Neural-network predictions (not calculations):

[ML-r²SCAN+rVV10 with HSE06 band edges] Pd (001) coating on Li2SiO3 (100) (lithium metasilicate type): E_c − E_F at the interface = 3.7 eV
[ML-r²SCAN+rVV10] Mo(110) on ZrO2(110) (polar orthorhombic hafnia structure) (remark: this method failed a lab check): W_sep = 2.0 J m-2
[ML-r²SCAN with HSE06 band edges] Ca3MgPtO6 (space group R-3c), Pt vacancy, in the growth that favours it most (remark: further charges may be stable): formation energy (E_F = E_g/2) = 2.0 eV
[ML-r²SCAN] Cs2PtC2 (space group I4mm): κ_L (avg., isotopically pure, 300 K, r2SCAN-BTE) = 4 W m⁻¹ K⁻¹
[ML-r²SCAN+rVV10 with HSE06 band edges] Bi2TeSe2 (space group Immm), Rh substitutional on Te (RhTe) (remark: further charges may be stable): donor level (1+/0) above E_v = 0.3 eV
[ML-r²SCAN] amorphous gallium niobium oxide (Ga0.68Nb0.32O1.82) (remark: a learned potential made the glass): static dielectric constant ε_0 = 14
[an ML model of a dielectric-dependent hybrid with spin–orbit coupling] β-AlGaO3/β-Al0.25In0.5Ga1.25O3 on β-Al1.5In0.5O3(−201) (remark: this method failed a lab check): conduction band step from β-AlGaO3 to β-Al0.25In0.5Ga1.25O3 = -0.8 eV
[ML-HSE06] Ca2TiO4 (space group Pnma), Cl substitutional on O (ClO) (remark: further charges may be stable): donor level (1+/0) above E_v = 4.3 eV
[ML-r²SCAN] Sc3Co3Ge2Sb (space group P-62m): incompressibility = 115 GPa
[ML-r²SCAN+rVV10] amorphous AlBaCaON (25.9 at.% Al, 13.9 at.% Ba, 10 at.% Ca, 25.1 at.% O and 25.1 at.% N) (remark: a learned potential made the glass): density = 4.0 g/cm³
[ML-r²SCAN+rVV10] RbLiSnO2 (space group P21/c): predicted bandgap = 2.4 eV
[ML-r²SCAN+rVV10] SrSe3 (space group P-421m): predicted bandgap = 1.3 eV
[ML-r²SCAN] amorphous silicon yttrium phosphorus oxide (Si0.74Y0.16P0.1O1.97) (remark: a learned potential made the glass): static dielectric constant ε_0 = 5.5
[ML-r²SCAN with HSE06 band edges] CdSe (0001) with an Ag3Sn overlayer (remark: this method failed a lab check): E_c − E_F at the interface = 0.0 eV
[ML-r²SCAN+rVV10] Y (0001) coating on Sr-terminated SrMoO3 (001) (cubic perovskite type) (remark: this method failed a lab check): W_sep = 1.7 J m-2
[ML-r²SCAN] amorphous Co-B-La (21 at.% B and 4 at.% La, balance Co) (remark: a learned potential made the glass): formation energy relative to the pure elements = 0.0 eV/atom
[ML-r²SCAN] amorphous N-B-C (35 at.% B and 10 at.% C, balance N, ρ = 3.114 g/cm³) (remark: a learned potential made the glass): static dielectric constant ε_0 = 8
[ML-r²SCAN+rVV10 with HSE06 band edges] CuAu3 (111)/AlN (0001)A contact (remark: this method failed a lab check): E_c − E_F at the interface = 3.0 eV
[ML-r²SCAN+rVV10] Rb6MnGaPd9Se15 (space group Fmmm), at 300 K: monoisotopic lattice thermal conductivity = 0.7 W m⁻¹ K⁻¹
[ML-HSE06] CrGeSnO6 (space group P42nm): predicted bandgap = 2.1 eV
[ML-r²SCAN+rVV10] BaLi2GeB6S13 (space group P21), (10-2) surface plane: γ_surf = 0.4 J m-2
[ML-r²SCAN with HSE06's shift] amorphous La58Si32Mo10 oxide (remark: a learned potential made the glass; this method failed a lab check): predicted optical band gap (Tauc) = 4.4 eV
[ML-DD-RSH-CAM] MgB4S7 (space group Pmn21), S vacancy (remark: further charges may be stable): acceptor level (0/1-) above E_v = 2.7 eV
[ML-r²SCANh] tristrontium tellurate (space group R-3): predicted bandgap = 4.7 eV
[ML-r²SCAN+U and HSE06] AgCuF5 (space group C2/c): electronic contribution to the dielectric constant = 4.7
[ML-r²SCAN] Rh3Zn (space group Pm-3m) (remark: without LO-TO splitting): ω_max(Γ) = 228 cm-1
[ML-r²SCAN with HSE06 band edges] Ga2AsSb (110) with a Hf2Si overlayer (remark: this method failed a lab check): E_c − E_F at the interface = 0.1 eV
[ML-r²SCAN] ZrMnC (space group P-62m): shear modulus = 137 GPa
[an ML model of a dielectric-dependent hybrid with spin–orbit coupling] KNbO3/BiScO3 on Ba0.5Sr0.5Zr0.25Hf0.75O3(001) (remark: this method failed a lab check): valence band step from BiScO3 to KNbO3 = -0.2 eV
[ML-r²SCAN+rVV10] Mg (0001) coating on O-terminated PtCoO2 (0001) (delafossite type) (remark: this method failed a lab check): W_sep = 4.2 J m-2
[ML-r²SCAN, quasi-harmonic to first order] Ti2CoSe3O (space group R3m): mean linear thermal expansion coefficient at room temperature from r2SCAN = 12 10⁻⁶/K
[ML-r²SCAN+rVV10 with HSE06 band edges] Re (10-10)/BrZr (112) (Immm) contact (remark: this method failed a lab check): E_c − E_F at the interface = 0.5 eV